AlNbB₂ in Amm2, orthorhombic | ML-r2SCAN meta-GGA | visible transmittance T_vis at a film thickness of 10 nm: 23.8 %
Fe₃Co₈Si₅ in Pm3̄m, cubic | ML-r2SCAN meta-GGA | visible transmittance T_vis at a film thickness of 10 nm: 20.4 %
AlCu₃Sn₆Au₂ in Fm3̄m, cubic | ML-r2SCAN meta-GGA | visible transmittance T_vis at a film thickness of 10 nm: 15.7 %
LaCuIn4 in Cmcm | ML-r2SCAN meta-GGA | visible transmittance T_vis at a film thickness of 10 nm: 19.0 %